Surrogate-model predictions

| Crystal | Symmetry | System | Theory | Remark | Result |
|---|---|---|---|---|---|
| β-Ga₂O₃ | C2/m | vanadium interstitial adjacent to Fe replacing Ga | ML-HSE06 hybrid DFT | shallow levels aren't counted | (+2/+1) thermodynamic transition level above the valence band edge 2.78 eV |
| monoclinic ZrO₂ | P2₁/c | Fe interstitial adjacent to Zn replacing Zr | ML-estimated HSE06 hybrid DFT | shallow levels aren't counted | (+3/+2) thermodynamic transition level above the valence band edge 0.44 eV |
| CaF2 | Fm-3m | Cl migration by the vacancy mechanism, fluorite-type, on F's site, paired with a vacancy of F, charge +1 | estimated r2SCAN meta-GGA | - | migration barrier 1.53 eV |
| alpha-quartz SiO2 | P3221 | C on O's site next to a vacancy of Si | estimated HSE06 hybrid DFT | shallow levels aren't counted | (-1/-2) thermodynamic transition level above the valence band edge 5.42 eV |
| polar orthorhombic HfO₂ | Pca2₁ | Co hopping between interstitial positions, q=+2 | ML-estimated r2SCAN meta-GGA | - | migration barrier 2.68 eV |
| wurtzite ZnO | - | Re replacing Zn adjacent to Mg replacing Zn | ML-estimated HSE06 hybrid DFT | - | binding energy of the complex for Mg_Zn⁰ + Re_Zn⁺² -> (Mg_Zn–Re_Zn)⁺² (isolated defects minus complex) 0.02 eV |
| rhombohedral LaAlO3 | R-3c | Be on La's site next to Y on La's site | surrogate HSE06 hybrid DFT | shallow levels aren't counted | (+3/+2) thermodynamic transition level above the valence band edge 0.06 eV |
| wurtzite GaN | P6₃mc | Cr interstitial adjacent to Sn replacing Ga | surrogate HSE06 hybrid DFT | - | binding energy of the complex for Sn_Ga⁺¹ + Crᵢ⁺² -> (Sn_Ga–Crᵢ)⁺³ (isolated defects minus complex) -1.07 eV |
| hexagonal La₂O₃ | P3̄m1 | Co hopping between interstitial positions, q=-1 | ML-predicted HSE06 hybrid DFT | - | migration barrier 0.97 eV |
| bixbyite In₂O₃ | Ia3̄ | O self-interstitial adjacent to a Co interstitial | surrogate HSE06 hybrid DFT | - | binding energy of the complex for Fermi level at the host's own trapped hole's level (isolated defects minus complex) -1.03 eV |
| rutile SnO₂ | P4₂/mnm | vacancy on the O sublattice adjacent to Zr replacing Sn | ML-HSE06 hybrid DFT | - | binding energy of the complex for neutral defects (isolated defects minus complex) -0.25 eV |
| HfZrO4 | Pc | Al on Hf's site next to interstitial Li, an ordered alloy | ML-predicted HSE06 hybrid DFT | - | binding energy of the complex for Al_Hf⁰ + Liᵢ⁺¹ -> (Al_Hf–Liᵢ)⁺¹ (isolated defects minus complex) 0.59 eV |
| w-AlN | - | Li interstitial adjacent to Ga replacing Al | estimated HSE06 hybrid DFT | - | binding energy of the complex for Fermi level at the valence band maximum (isolated defects minus complex) 0.08 eV |
| 3C-SiC | F4̄3m | As hopping between interstitial positions, q=0 | estimated HSE06 hybrid DFT | - | migration barrier 1.85 eV |
| zinc-blende SiGe | - | N interstitial adjacent to Ag replacing Ge, ordered alloy | estimated HSE06 hybrid DFT | - | binding energy of the complex for Ag_Ge⁻¹ + Nᵢ⁻¹ -> (Ag_Ge–Nᵢ)⁻² (isolated defects minus complex) 0.57 eV |
| C | Fd-3m | interstitial K next to interstitial Na | ML-HSE06 hybrid DFT | shallow levels aren't counted | (+2/0) thermodynamic transition level above the valence band edge 4.65 eV |